La<sub>2</sub>Cu<sub>3</sub>InAl<sub>4</sub> (P4/mmm)
functional: ML-r2SCAN meta-GGA
free-carrier plasma frequency: 4.59 eV

InGaAs<sub>2</sub>(001) with a palladium monosilicide overlayer
functional: ML-r2SCAN meta-GGA
interfacial energy: 0.70 J m⁻²

Si<sub>0.59375</sub>Ge<sub>0.28125</sub>Sn<sub>0.125</sub>/Si<sub>1−x</sub>Ge<sub>x</sub> (x = 0.4375) on a (001) Ge substrate
functional: ML-HSE06 + SOC
remark: this method failed a lab check
valence band offset E<sub>v</sub>(first layer) − E<sub>v</sub>(second layer): 0.02 eV

CoTmO3 (P21/c, No. 14)
functional: ML-r2SCAN+U
conduction-band effective mass: 2.31 mₑ

Sr<sub>2</sub>Zr<sub>3</sub>O<sub>8</sub> (C2/m), F incorporated on the O sublattice (F<sub>O</sub>)
functional: ML-r2SCAN with HSE06 band edges
remark: further charges may be stable
(+/0) defect level above the top of the valence band: 4.93 eV

N<sub>21</sub>H<sub>14</sub>F<sub>2</sub>OS (P2<sub>1</sub>)
functional: ML-r2SCAN+rVV10
ΔE<sub>f</sub>: -0.15 eV per atom

Na(110) on BiOCl(001) (matlockite structure)
functional: ML-r2SCAN+rVV10 with HSE06 band edges
φ<sub>Bn</sub>: -0.38 eV

Ca<sub>2</sub>Ir<sub>2</sub>MoSc (P4mm)
functional: ML-HSE06 hybrid DFT
estimated energy band gap: 0.00 eV

CaSi<sub>2</sub> (R-3m), neutral vacancy on the Si sublattice (V<sub>Si</sub>), Si-rich
functional: ML-r2SCAN meta-GGA
defect formation enthalpy ΔH<sub>f</sub>: 2.07 eV

Ni4Sb3Te2 (R-3m)
functional: ML-r2SCAN meta-GGA
B<sub>0</sub>: 43.5 GPa

BaRaCeNbO<sub>6</sub> (P-1)
functional: ML-r2SCAN+U
conduction-band effective mass: 0.93 mₑ

a-As<sub>0.39</sub>Ge<sub>0.25</sub>Se<sub>0.21</sub>Te<sub>0.15</sub>
functional: an ML model of a learned potential
volumetric mass density: 4.73 g cm⁻³